Estimates from a network trained on simulations for real and hypothetical materials (not first-principles results)

Calculations on SnSrS2 (Pnma, #62) with ML-r²SCAN with spin–orbit coupling yield a valence-band spin-splitting strength α_v of 0.000 eV Å.